ML-r2SCAN gives the (10-1) surface of CH7N9 [P21/c] a γ_surf of 0.12 J m-2. ML-r²SCAN+U and HSE06 gives Ba1 Ni2 O8 P2 [R-3] a high-frequency dielectric constant ε∞ of 3.10. ML-r²SCAN+rVV10 predicts that Ag5 Co1 Ga1 Hf1 Pt1 [P4/nmm] has a formation energy per atom of -0.12 eV/atom. ML-HSE06 + SOC predicts that the Si0.3125Ge0.59375Sn0.09375/Ge0.84375Si0.15625 interface (substrate: Si(001)) (remark: this method failed a lab check) has a hole barrier from Si0.3125Ge0.59375Sn0.09375 into Si0.15625Ge0.84375 of 0.07 eV.